Neural-network predictions for known or invented materials (not first-principles results):

## SrNi2(AsO4)2 (P-1), (0 0 1) surface, from the bulk band edges
ML-HSE06 hybrid DFT results
VBM depth below vacuum: 6.20 eV

## Tb6Co2Ga (Pm)
ML-r2SCAN meta-GGA results
ħω_p: 1.51 eV